{"compound": "Cr2TiZn2", "space_group": "No. 139", "method": "ML-r2SCAN", "bare plasma frequency ω_pl [eV]": 3.30}
{"compound": "AgNi3Si4Sr8", "space_group": "No. 164", "method": "ML-r2SCAN", "bare plasma frequency ω_pl [eV]": 2.49}
{"compound": "Ag8Se7Ti3", "space_group": "No. 144", "method": "ML-r2SCAN", "bare plasma frequency ω_pl [eV]": 1.01}
{"compound": "BaIn4Y3", "space_group": "No. 75", "method": "ML-r2SCAN", "bare plasma frequency ω_pl [eV]": 3.13}